Estimated by a model fitted to DFT

Crystal & Symmetry & Case & Theory & Remark & Result \\
\hline
wurtzite gallium nitride & - & Sr_Ga-C_N pair & ML-estimated HSE06 hybrid DFT & shallow levels aren't counted & acceptor ionization energy (−/0) 1.02 eV \\
HZO (HfZrO4) & Pc & Si_Zr-La_Zr pair, long-range-ordered alloy & ML-HSE06 hybrid DFT & shallow levels aren't counted & acceptor ionization energy (−/0) 1.1 eV \\
baddeleyite (zirconia) & - & K_i-La_Zr pair & surrogate HSE06 hybrid DFT & shallow levels aren't counted & transition level ε(0/+) measured from the VBM 0.6 eV \\
IGZO (InGaZnO4) & P2/m & Y_In-Re_Zn pair, long-range-ordered alloy & ML-predicted HSE06 hybrid DFT & shallow levels aren't counted & transition level ε(2+/3+) measured from the VBM 1.68 eV \\
alpha-quartz silica & P3_221 & H_i-Ga_Si pair & surrogate HSE06 hybrid DFT & shallow levels aren't counted & transition level ε(0/+) measured from the VBM 0.23 eV \\
corundum (alumina) & - & Li_i-Nb_Al pair & ML-estimated HSE06 hybrid DFT & shallow levels aren't counted & transition level ε(+/2+) measured from the VBM 4.46 eV \\
beta-silicon nitride & - & P_N-Ga_Si pair & ML-estimated HSE06 hybrid DFT & shallow levels aren't counted & acceptor ionization energy (−/0) 1.89 eV \\
4H-silicon carbide & P6_3mc & N_i-Mg_Si pair & ML-estimated HSE06 hybrid DFT & shallow levels aren't counted & transition level ε(2−/−) measured from the VBM 2.43 eV \\
rhombohedral lanthanum aluminate & - & Cl_i-Zn_La pair & surrogate HSE06 hybrid DFT & shallow levels aren't counted & transition level ε(3−/2−) measured from the VBM 5.26 eV \\
zinc-blende GaAs & F-43m & B on Ga's site next to interstitial Cr & ML-predicted HSE06 hybrid DFT & shallow levels aren't counted & transition level ε(+/2+) measured from the VBM 0.1 eV \\
diamond cubic silicon & Fd-3m & Pt_Si-Pd_Si pair & surrogate HSE06 hybrid DFT & shallow levels aren't counted & transition level ε(2−/−) measured from the VBM 1.05 eV \\
alpha-quartz germanium dioxide & - & Ge_i-S_O pair & estimated HSE06 hybrid DFT & shallow levels aren't counted & transition level ε(2+/3+) measured from the VBM 0.53 eV \\